# A fitted model's guesses for possibly hypothetical materials (not simulated directly)

According to ML-r²SCAN+rVV10 with HSE06 band edges, the ZrNCl monolayer/Os(10-10) interface (remark: this method failed a lab check) has an electron barrier of 0.2 eV.
According to ML-r²SCAN+rVV10 with HSE06 band edges, the BiOCl monolayer/Os(0001) interface (remark: this method failed a lab check) has an electron barrier of -0.1 eV.
According to ML-r²SCAN+rVV10 with HSE06 band edges, the BiOBr monolayer/Hf(10-10) interface (remark: this method failed a lab check) has an electron barrier of -0.7 eV.
According to ML-r²SCAN+rVV10 with HSE06 band edges, the InSe monolayer/Pt(110) interface (remark: this method failed a lab check) has an electron barrier of 0.6 eV.
According to ML-r²SCAN+rVV10 with HSE06 band edges, the MoSSe monolayer (Se side down)/Hf(10-10) interface (remark: this method failed a lab check) has an electron barrier of 0.9 eV.
According to ML-r²SCAN+rVV10 with HSE06 band edges, the BiOBr monolayer/Ru(10-11) interface (remark: this method failed a lab check) has an electron barrier of -0.5 eV.
At the ML-r²SCAN+rVV10 with HSE06 band edges level, the WS2 monolayer/As(0001) interface (remark: this method failed a lab check) shows an electron barrier of 0.5 eV.
According to ML-r²SCAN+rVV10 with HSE06 band edges, the WSe2 monolayer/Ru(0001) interface (remark: this method failed a lab check) has an electron barrier of 0.8 eV.
At the ML-r²SCAN+rVV10 with HSE06 band edges level, monolayer GeS on 1T-TaSe2 (remark: this method failed a lab check) shows an electron barrier of 1.8 eV.
According to ML-r²SCAN+rVV10 with HSE06 band edges, the arsenene monolayer/CuZn(110) interface (remark: this method failed a lab check) has an electron barrier of 0.6 eV.
According to ML-r²SCAN+rVV10 with HSE06 band edges, monolayer PbI2 on Pb(100) (remark: this method failed a lab check) has an electron barrier of -0.2 eV.
At the ML-r²SCAN+rVV10 with HSE06 band edges level, the MoSSe monolayer (Se side down)/HfSiS interface (remark: this method failed a lab check) shows an electron barrier of 1.2 eV.